Approximate values: calculated results with some random noise added.

Estimated electron barrier height for the TiN(001)/Ga2O3(11−20) (corundum structure) interface (approximate r²SCAN+rVV10 with HSE06 band edges): about 0.14 eV.
With approximate PBE0, the trap level Et − Ev (1+/1−) for the Si–O complex (Si_Ga–O_i) in monoclinic Ga2O3 is about 3.35 eV.
When P in place of Ge or Si at the interface of Ge on Si(001) (0.84×10¹⁴ per cm²) is treated with approximate DFT (r2SCAN), the solute segregation energy ΔE_seg referenced to a bulk-like site in Si is about -0.01 eV.
For the ΔE relative to the closest pair (lowest found, q = 0, d = 3.79 Å) of the Cl–Cu complex (ClO–CuZn) in B4 ZnO, approximate DFT (r2SCAN) yields about 1.0 eV.
Approximate hybrid DFT (HSE06) puts the metastable trap level Et − Ev (0/1−) for the N–N complex (NO–NO) in m-HfO2 at about 2.7 eV.
Approximate hybrid DFT (HSE06) | Pd migration by the interstitial mechanism in YOF (R-3m, rhombohedral, charge +2) (remark: In r2SCAN the search met a form with two or more host atoms on other elements' sites, 2.6 eV under the path's top; The r2SCAN search in 96 sites also met a path whose top is at only about 2.2 eV) | migration energy barrier Em parallel to the (0 0 1) plane | 3.0 eV
Approximate r²SCAN+rVV10 with HSE06 band edges predicts the electron barrier height for the WC(11-20) (P-6m2)/Ca2GeO4(010) (Pnma) interface (remark: this method failed a lab check: a barrier's change between two metals on one substrate) to be about 1.15 eV.
System: the AlAs0.1875P0.8125/Al0.0625Ga0.9375P0.875Sb0.125 heterojunction, pseudomorphic on GaAs(001); functional: approximate HSE06 + SOC; valence-band offset (AlAs0.1875P0.8125 minus Al0.0625Ga0.9375P0.875Sb0.125): about -0.56 eV.
With the approximate r²SCAN+rVV10 functional, the work of separation for RuAl(110) (Pm-3m)/KLaS2(10-14) (R-3m) (remark: this method failed a lab check: work of separation) works out to about 1.57 J/m^2.
The approximate hybrid DFT (HSE06) prediction for the dopant energy at the interface relative to that in bulk GaN of the AlN/GaN(0001) heterojunction with an interfacial Cu interstitial (impurity sheet density 2.85×10¹⁴ cm⁻²) is 0.2 eV.
Note that the approximate DFT (r2SCAN) activation barrier for 3D migration (upper bound) for F migration by the interstitial mechanism in SrTiO3 (I4/mcm, tetragonal, charge -1) is 1.26 eV.
System: vacancy-assisted diffusion of substitutional N on O sites in β-Ga2O3 (q = -1); functional: approximate DFT (r2SCAN); activation barrier for 3D migration (upper bound): about 3.9 eV.
What does approximate DFT (r2SCAN) give for the (0 0 1) in-plane migration barrier (upper bound) of vacancy-assisted diffusion of substitutional N on O sites in θ-Al2O3 (q = -1) (remark: At the highest saddle the closed shell isn't the lowest electronic state)? 4.9 eV.
Using approximate DFT (r2SCAN), we find that the E_seg per defect for a Ru (21-30) grain boundary with interstitial S at site 1 and substitutional C at the loose site is about -1.21 eV.
Note that the approximate r²SCAN+rVV10 with HSE06 band edges conduction-band offset (GeSe minus TiNBr) for the 2D heterostructure GeSe/TiNBr (remark: unreliable, as it has next to no gap) is about 1.36 eV.
